Learned estimates of DFT results for known or invented materials:

With ML-DFT (r2SCAN), we obtain for a (010)-oriented surface of Li2CdSiSe4 (Pmn21, no. 31) (from the bulk band edges) an ionization potential of 5.88 eV.
With ML-r²SCAN with hybrid band edges, we obtain for the a-Tm0.8Si0.2O1.6/4H-SiC interface (remark: a learned potential made the glass; this method failed a lab check; 4f levels left out) an electron barrier of 0.75 eV.
With ML-hybrid DFT (HSE06), we obtain for antimony on the gallium site in ordered GaSb0.125P0.875 (F-43m, no. 216) (remark: further charges may be stable) a transition level above valence band (+1/0) of 0.96 eV.
Calculations on a-HfSiO4 with a crystalline Os3Nb overlayer with ML-DFT (r2SCAN) (remark: a learned potential made the glass) yield a unrelaxed work of separation of 1.72 J/m².
With ML-r²SCAN+rVV10, we obtain for amorphous aluminum boron calcium oxide (Al0.5B0.3Ca0.2O1.4) (remark: a learned potential made the glass) a Young's modulus of 85 GPa.
Calculations on RuCo3Ga4 (Cmmm, no. 65) with ML-DFT (r2SCAN) yield a bulk modulus of 182 GPa.
With ML-r²SCAN+rVV10, we obtain for CsBiMgSe3 (P21/m, no. 11) an energy of formation of -1.09 eV per atom.
With ML-r²SCAN+rVV10, we obtain for C7H6ClNO5 (P-1, no. 2) (remark: without LO-TO splitting) a top optical phonon of 3326 cm⁻¹.